Task: estimate the ML-r2SCAN+rVV10 result for a zinc(0001)/B-terminated magnesium diboride (0001) stack (remark: this method failed a lab check).
Answer: W_sep 2.26 J/m^2